Machine-learning estimates, not calculations

According to ML-HSE06, the Cl_O-H_i pair in θ-Al2O3 (C2/m) has a pair binding energy for a Fermi level at mid-gap of -0.2 eV.